# A fitted model's guesses for real and hypothetical materials (not calculations)

compound & space group & system & functional & remark & result \\
\hline
CsCu2Cl8 & P2/m & - & ML-r2SCAN+rVV10 & - & ħω_p 1.27 eV \\
film of Ni$_3$Sc on amorphous HfO$_2$ & - & - & ML-r2SCAN meta-GGA & a learned potential made the glass; this method failed a lab check & effective gate work function φ$_m$,eff 3.86 eV \\
(01$\bar{1}$6)-oriented Cd$_4$LuMg$_2$NaTe$_8$ surface & P$\bar{3}$m1 & - & ML-r2SCAN+rVV10 & - & surface energy γ 0.45 J/m^2 \\
amorphous Zr48Ti24Pd18Hf10 oxide & - & - & ML-r2SCAN with HSE06's shift & a learned potential made the glass; this method failed a lab check & predicted band gap energy by the Tauc method 3.94 eV \\
Al$_4$PdSb & F$\bar{4}$3m & - & ML-r2SCAN meta-GGA & - & predicted band gap 0.00 eV \\
(10$\bar{1}$7)-oriented O$_{64}$PdW$_{16}$Zr$_7$ surface & R3 & - & ML-r2SCAN meta-GGA & - & ionization potential 7.85 eV \\
AgGe & R$\bar{3}$m & - & ML-r2SCAN meta-GGA & - & enthalpy of formation 0.21 eV per atom \\
La-terminated La$_2$SiO$_5$(010) (X1 oxyorthosilicate type) covered by Ta(110) & - & - & ML-r2SCAN+rVV10 with HSE06 band edges & - & φ$_{Bn}$ 1.79 eV \\
MnPdSi & Pnma & (210) surface & ML-r2SCAN meta-GGA & - & surface energy γ 1.36 J/m^2 \\
(010)-oriented Br$_3$CdLi surface & Pnma & from the bulk band edges & ML-HSE06 hybrid DFT & - & ionization potential 7.56 eV \\
CuF$_2$O$_6$SSe & P$\bar{4}$ & - & ML-r2SCAN+rVV10 & - & hole effective mass m$_h$* 7.7 m0 \\
β-Ga$_2$O$_3$(100)–YNi interface & - & - & ML-r2SCAN with HSE06 band edges & this method failed a lab check & φ$_{Bn}$ 0.04 eV \\
B$_8$MgTa$_5$ & P$\bar{6}$m2 & - & ML-r2SCAN meta-GGA & - & resistivity ρ at 300 K 17.5 micro-ohm cm \\
β-AlGaO3/β-Al0.5In0.5GaO3 on β-Al0.5Ga1.5O3(001) & - & - & an ML model of a dielectric-dependent hybrid+SOC & this method failed a lab check & conduction band offset (β-Al$_{0.5}$In$_{0.5}$GaO$_3$ relative to β-AlGaO$_3$) -1.02 eV \\
CuO$_{16}$Si$_7$ & P$\bar{1}$ & - & ML-HSE06 hybrid DFT & - & predicted band gap 2.41 eV \\
As$_3$MgY$_2$ & I4/mmm & - & ML-r2SCAN meta-GGA & - & enthalpy of formation -1.29 eV per atom \\
GeS$_2$ & I4$_1$/acd & Ge-site In & ML-DD-RSH-CAM & further charges may be stable & transition level ε(0/−) measured from the VBM 1.25 eV \\
a-SiO$_2$/(Rb,Mg)O$_x$/a-HfO$_2$ (Rb:Mg = 75:25 in the interlayer) & - & - & ML-r2SCAN meta-GGA & a learned potential made the glass; this method failed a lab check; the HfO2 is largely crystalline & gate threshold voltage shift -1.785 V \\
AlAs$_{0.625}$Sb$_{0.375}$/In$_{0.6875}$Ga$_{0.3125}$As heterojunction on a (001) In$_{0.8125}$Al$_{0.1875}$As substrate & - & - & ML-HSE06+SOC & this method failed a lab check & valence band offset (AlAs$_{0.625}$Sb$_{0.375}$ relative to In$_{0.6875}$Ga$_{0.3125}$As) -0.05 eV \\
(110)-oriented Co$_2$PtS$_4$ surface & Fd$\bar{3}$m & - & ML-r2SCAN meta-GGA & - & workfunction 5.38 eV \\
BeGa$_2$GeN$_4$ & Pna2$_1$ & - & ML-r2SCAN+rVV10 & - & average lattice thermal conductivity κ$_L$ at room temperature without isotope scattering (Boltzmann transport equation, r2SCAN) 71 W/(m K) \\
Mn$_2$O$_{11}$Ru$_4$Sr & C2/c & - & ML-r2SCAN+U & - & G-modulus 72 GPa \\
Sr3AlP3 & Cmce & Si on Al's site & ML-r2SCAN+rVV10 with HSE06 band edges & further charges may be stable & transition level ε(+/0) measured from the VBM 1.75 eV \\
O$_6$Ti$_6$Zn & P$\bar{1}$ & neutral O vacancy defect, oxygen chemical potential at its upper limit & ML-r2SCAN meta-GGA & - & E$_{form}$ 5.53 eV \\
Ag2ZnGeTe4 & I-42m & - & ML-r2SCAN meta-GGA & - & enthalpy of formation -0.20 eV per atom \\
Ta$_{0.7}$Mg$_{0.16}$Si$_{0.14}$O$_x$ glass & - & - & an ML model of a learned potential & - & mass per unit volume 5.87 g cm⁻³ \\
c-BN(110)–Ta$_2$Co interface & - & - & ML-r2SCAN with HSE06 band edges & this method failed a lab check & φ$_{Bn}$ 3.04 eV \\
Rh$_2$SnY$_2$ & Immm & - & ML-r2SCAN meta-GGA & - & G-modulus 34.0 GPa \\
HfSi(210) (FeB type) covered by Ag(001) & - & - & ML-r2SCAN+rVV10 & this method failed a lab check & ideal work of separation 2.14 J/m^2 \\
CsF$_3$Ni & P6$_3$/mmc & vacancy-mediated F self-diffusion, ion charge: -1, path: the easiest & ML-r2SCAN+U on a learned potential's paths & - & migration energy barrier 0.47 eV \\
As2S7 & P21/c & Cl on S's site & ML-HSE06 hybrid DFT & further charges may be stable & transition level ε(+/0) measured from the VBM 1.23 eV \\
As$_4$GaK & Pnma & Ga-site Rh, defect formation energy minimized over growth conditions & ML-r2SCAN with HSE06 band edges & further charges may be stable & E$_{form}$ (E$_F$ at midgap) 1.59 eV \\